Please note that all values here are machine-learned estimates of the indicated method's results, not actual calculations or measurements. Some random noise has been added.

Question: For the Pt(001)/In2O3(0001) (corundum structure) junction incorporating H at a coverage of 0.30 ML (remark: this method failed a lab check: a work of adhesion's change between two substrates), what is the relaxed work of separation (impurity left on the energetically preferred surface) in ML-estimated r2SCAN+rVV10? Answer: 1.6 J/m².
ML-estimated r2SCAN+rVV10 impurity-modified work of separation for the Pt(111)/YOF(0001) (rhombohedral oxyfluoride structure) junction incorporating 1.3e15 atoms/cm² of B (remark: this method failed a lab check: a work of adhesion's change between two substrates): about 0.6 J/m².
We report the ML-estimated r2SCAN interface segregation energy (referenced to the dopant inside the semiconductor, negative if the best interface site attracts it) for the B interstitial where HfSi2 meets Ge(110) (remark: an idealized interface) as -3.4 eV.
In the ML-estimated HSE06 description of the nearest-neighbour configuration of interstitial Hf and Au substituting for Ge in SiGe, ordered as zinc blende (the real alloy is random) (remark: all defects neutral), the defect-defect binding energy is about 2.4 eV.
Using ML-estimated HSE06, we find that the pair dissociation energy (energy needed to split the neutral pair into isolated neutral defects) for the 1NN complex of substitutional Ni on the Ge site with an interstitial H atom in quartz-type GeO2 is about 4.19 eV.
